Provenance: each value below was estimated by a machine-learned model emulating the named method, and none was calculated or measured. Some random noise has been added.

Density functional theory with ML-r2SCAN puts the energy of segregation (dopant at the optimal interface site minus dopant in the semiconductor) for N substituting for Si placed at the ScGa3-on-Si(110) interface (remark: an idealized interface) at about -2.59 eV.
The value we adopt for the ML-HSE06 interstitial trapping energy of the Cu_i defect held at the Ga4V complex in Si (remark: all defects neutral) is about 2.3 eV.
In this work, the work of separation for W(110) on N-ended TaN(10-12) (tungsten carbide structure) with an amount of B equivalent to 0.33 ML where the two meet (remark: not checked against measurements) at the ML-r2SCAN level is 3.3 J/m2.
ML-HSE06 | the nearest-neighbour configuration of a single Ca atom replacing Al and the Nb interstitial in zinc-blende AlAs (remark: all defects neutral) | binding energy | 1.97 eV
At the ML-HSE06 level, the neutral-state binding energy for Mg substituting for Ga as a nearest neighbour of the V_In defect in In0.5Ga0.5As, with In and Ga in alternate (001) planes (the real alloy is mostly random) is 0.12 eV.
